Predictions of a model fitted to DFT for known or invented materials:

Calculations on Ta15Zn3Ag2Pt3Rh3 (I4mm) with ML-r2SCAN yield a largest principal plasma frequency of 3.92 eV. Calculations on Ca2Pd6Sn (P-3m1) with ML-r2SCAN yield a largest principal plasma frequency of 4.44 eV. Calculations on GeBi3 (R-3m) with ML-r²SCAN+rVV10 yield a largest principal plasma frequency of 5.24 eV. Calculations on orthorhombic Tb₂Ru₃Ge₅ (No. 72) with ML-r2SCAN yield a largest principal plasma frequency of 1.76 eV.